Estimates, from a fitted model

For each compound: ML-estimated bulk modulus [GPa]; ML-estimated nanoindentation hardness [GPa]
GeCo₂Si is 190 8
K2TaAu2Cl8 is 15 0.8
ZrC₀.₉₉O₀.₀₁ is 220 26
I₂O₇ (space group C2/c, No. 15) is 29 3.2
SbPO₃ is 24 3.8
Tl₁.₉Li₀.₁Se is 20 0.48
C₅H₃Pd is 16 2.6
Ti5In5Cu17 (space group P21/c) is 120 4.2
YRhO₃ is 200 13
Ba₃P₂ is 34 2.1
Ni₃Ag₂As₄O₁₄ (space group P1̄, No. 2) is 100 5.6
YAl₂B₂C (space group I4/mmm, No. 139) is 150 12
Rh₃Ga is 220 2.8
Te₅₀As₂ is 22 0.65
As₂Te₂S is 38 1.3
SmCuLi₀.₀₂P₁.₉₈ is 100 4.6